Formula  Method  Electron barrier [eV]
gallium(010) in contact with La-terminated X1 oxyorthosilicate-structured lanthanum oxyorthosilicate (010)  ML-r2SCAN+rVV10 with HSE06 band edges  2.31